Approximate values: calculated results with some random noise added.

In this work, the E_bind (energy released on pairing) for neutral defects for a cadmium–oxygen defect pair (Cd_In–O_P) in zinc-blende InP (#216) at the approximate HSE level is 2.00 eV.
Property: E_bind (energy released on pairing) for neutral defects; system: an oxygen–oxygen defect pair (Oᵢ–Oᵢ) in InGaZnO₄ (#10, ordered alloy phase); approximate HSE value: about 0.01 eV.
If you need the E_bind (energy released on pairing) for neutral defects for a vacancy–oxygen defect pair (V_Si–Oᵢ) in zinc-blende Si₀.₅Ge₀.₅ (#216, ordered alloy phase) (remark: v_Si–O_i(0) can rearrange into a lower defect), approximate HSE gives about 0.97 eV.
The value we adopt for the approximate HSE E_bind (energy released on pairing) for neutral defects of an aluminum–fluorine defect pair (Al_Zn–Fᵢ) in InGaZnO₄ (#10, ordered alloy phase) (remark: F_i can rearrange into a lower defect) is 2.69 eV.
Based on approximate HSE, the E_bind (energy released on pairing) for neutral defects for a hydrogen–hydrogen defect pair (Hᵢ–Hᵢ) in bixbyite In₂O₃ (#206) is estimated at -0.80 eV.
For a carbon–magnesium defect pair (C_Si–Mg_Si) in beta-Si₃N₄, approximate HSE gives the E_bind (energy released on pairing) for neutral defects as about 3.4 eV.
In the approximate HSE description of a cadmium–lithium defect pair (Cd_Ga–Liᵢ) in wurtzite GaN, the E_bind (energy released on pairing) for neutral defects is 3.44 eV.
The approximate HSE E_bind (energy released on pairing) for neutral defects for a calcium–hafnium defect pair (Ca_Al–Hf_Al) in wurtzite AlN is about 5.25 eV.
The entry for In on Hf's site next to Sc on Hf's site in monoclinic HfO2 (P21/c) records the approximate HSE E_bind (energy released on pairing) for neutral defects as -0.5 eV.
